Surrogate-model predictions

- P212121 Ag2SiO3(001) covered by P63/mmc Nb2AlC(0001): ML-r2SCAN+rVV10 (remark: this method failed a lab check: work of separation) separation work 3.61 J m-2
- P63/mmc InGaO3(10-10) covered by Pmmn CuTe(001): ML-r2SCAN+rVV10 (remark: this method failed a lab check: work of separation) separation work 0.36 J m-2
- Pnma MgB4(001) covered by P4/mbm V3B2(100): ML-r2SCAN+rVV10 (remark: this method failed a lab check: work of separation) separation work 4.54 J m-2
- Fm-3m Au(111) covered by Pm-3m HfIr3(111): ML-r2SCAN+rVV10 separation work 3.71 J m-2